CdBe<sub>3</sub>O<sub>4</sub> (Cmmm, no. 65), (100) face; ML-DFT-r2SCAN; surface energy per unit area: 0.63 J m-2
Zr<sub>4</sub>PtAl (I422, no. 97), (111) face; ML-DFT-r2SCAN; surface energy per unit area: 1.86 J m-2
Sr<sub>4</sub>P<sub>2</sub>O (I4/mmm, no. 139), (001) face; ML-r2SCAN+rVV10; surface energy per unit area: 0.66 J m-2
BaLi<sub>3</sub>In<sub>2</sub> (Cmcm, no. 63), (010) face; ML-r2SCAN+rVV10; surface energy per unit area: 0.58 J m-2
Sc<sub>3</sub>Ta<sub>2</sub>Pb<sub>2</sub>B<sub>8</sub> (Immm, no. 71), (107) face; ML-DFT-r2SCAN; surface energy per unit area: 1.61 J m-2
ZnSO4 (P2/c), (110) surface; ML-r2SCAN+rVV10; surface energy per unit area: 0.50 J m-2
SrPr<sub>2</sub>Y<sub>13</sub>Si<sub>9</sub>Ir<sub>4</sub> (P4mm, no. 99), (113) face; ML-DFT-r2SCAN; surface energy per unit area: 1.19 J m-2
FePt (R-3m), (11-20) surface; ML-DFT-r2SCAN; surface energy per unit area: 1.94 J m-2
Pt<sub>3</sub>AuAs<sub>8</sub> (R-3, no. 148), (2-1-16) face; ML-DFT-r2SCAN; surface energy per unit area: 1.10 J m-2
CsCdInTe3 (Cmcm), (011) surface; ML-DFT-r2SCAN; surface energy per unit area: 0.20 J m-2
Na3Y7Ge2S8 (P1), (010) surface; ML-DFT-r2SCAN; surface energy per unit area: 0.58 J m-2
Li<sub>6</sub>Zn<sub>5</sub>SnSb<sub>4</sub> (I-4, no. 82), (100) face; ML-r2SCAN+rVV10; surface energy per unit area: 0.68 J m-2